Values estimated by a neural network for known or invented materials (not simulated directly):

[ML-r²SCAN] (0001) KRbTeF6 surface (space group P3): ionization potential (IP) = 6.31 eV
[ML-r2SCAN+rVV10] (001) HfFr4S4 surface (space group I-42m): ionization potential (IP) = 3.83 eV
[ML-r²SCAN] (0001) Cs3BSe3 surface (space group P63/m): ionization potential (IP) = 3.77 eV
[ML-r²SCAN] (10-2) HfAuNaO3 surface (space group P21/m): ionization potential (IP) = 4.61 eV
[ML-r²SCAN] Zn4B6O13 (space group I-43m), (110) surface: ionization potential (IP) = 7.09 eV
[ML-r²SCAN] (111) HgK2Se2 surface (space group C2/m): ionization potential (IP) = 4.43 eV
[ML-r²SCAN] (210) Ta2H8NaInF6 surface (space group Fm-3m): ionization potential (IP) = 6.11 eV
[ML-r2SCAN+rVV10] (110) AlGaSi2P4 surface (space group I-4): ionization potential (IP) = 5.64 eV